Estimates for ideal, clean interfaces

estimated r²SCAN+rVV10 run on hexagonal NbAu2(10-11)/rock-salt CdO(100) interface (remark: this method failed a lab check: work of separation) finished: work per unit area to separate the interface into two free surfaces = 2.04 J m-2
estimated r²SCAN+rVV10 run on B2 ErMg(110)/cubic ZrB12(110) interface finished: work per unit area to separate the interface into two free surfaces = 4.17 J m-2
estimated r²SCAN+rVV10 run on hexagonal Sr(10-10)/cubic DyH2(110) interface finished: work per unit area to separate the interface into two free surfaces = 0.92 J m-2
estimated r²SCAN+rVV10 run on cubic RhSi(110)/L12 ScRh3(110) interface finished: work per unit area to separate the interface into two free surfaces = 4.3 J m-2
estimated r²SCAN+rVV10 run on FeB-type ZrGe(001)/orthorhombic Zr2Se(100) interface finished: work per unit area to separate the interface into two free surfaces = 1.72 J m-2
estimated r²SCAN+rVV10 run on cubic MgAg(110)/hexagonal GaN(11-20) interface (remark: this method failed a lab check: work of separation) finished: work per unit area to separate the interface into two free surfaces = 1.93 J m-2
estimated r²SCAN+rVV10 run on cubic Co2MnSi(211)/hexagonal NiAs(10-10) interface finished: work per unit area to separate the interface into two free surfaces = 2.48 J m-2
estimated r²SCAN+rVV10 run on Im-3m W(111) on Pm-3m Cu3Au(111) finished: work per unit area to separate the interface into two free surfaces = 3.63 J m-2
estimated r²SCAN+rVV10 run on β-CdUO4(010)/cubic KCl(100) interface finished: work per unit area to separate the interface into two free surfaces = 0.31 J m-2
estimated r²SCAN+rVV10 run on tetragonal BaTiO3(100)/cubic NaBr(100) interface finished: work per unit area to separate the interface into two free surfaces = 1.03 J m-2
estimated r²SCAN+rVV10 run on Fddd BaAu2P4(001) on Pnnm PtO2(010) finished: work per unit area to separate the interface into two free surfaces = 2.62 J m-2
estimated r²SCAN+rVV10 run on δ-NbN(100)/tetragonal HfSiS(001) interface finished: work per unit area to separate the interface into two free surfaces = 1.1 J m-2
estimated r²SCAN+rVV10 run on P6/mmm MgB2(10-10) on P-3m1 HfTe2(0001) finished: work per unit area to separate the interface into two free surfaces = 0.96 J m-2
estimated r²SCAN+rVV10 run on P4/nmm LaCuOS(102) on Pca21 PtGeSe(010) finished: work per unit area to separate the interface into two free surfaces = 0.62 J m-2
estimated r²SCAN+rVV10 run on tetragonal RbAlF4(100)/rhombohedral LiRhO2(0001) interface finished: work per unit area to separate the interface into two free surfaces = 0.79 J m-2
estimated r²SCAN+rVV10 run on tetragonal Hf5Te4(110)/α-BiTaO4(010) interface (remark: this method failed a lab check: work of separation) finished: work per unit area to separate the interface into two free surfaces = 0.66 J m-2